Neural-network predictions for known or invented materials:

Formula; Symmetry; Method; Result
Ti4CrSeS3; I4/m; ML-r2SCAN; mean acoustic wave velocity 3.97 km s⁻¹
Ra6AmRhI8; Cm; ML-r2SCAN+rVV10; E_coh with spin-orbit coupling 3.38 eV/atom